At the ML-r2SCAN+rVV10 level, C<sub>4</sub>H<sub>8</sub>N<sub>4</sub>O<sub>2</sub> (space group P-1, #2) shows a B<sub>0</sub> of 18 GPa.
At the ML-r2SCAN+rVV10 level, Au2P3 (space group R-3m) shows a B<sub>0</sub> of 97 GPa.
At the ML-r2SCAN with HSE06 band edges level, a scandium arsenide/c-BN(110) stack (remark: this method failed a lab check) shows a Schottky barrier to the conduction band of 2.8 eV.
According to ML-r2SCAN meta-GGA, the Y<sub>8</sub>Ga<sub>6</sub>Fe<sub>3</sub>Co<sub>12</sub>Ge<sub>5</sub>(111) surface (space group I-43m, #217) has a surface energy γ of 1.7 J/m².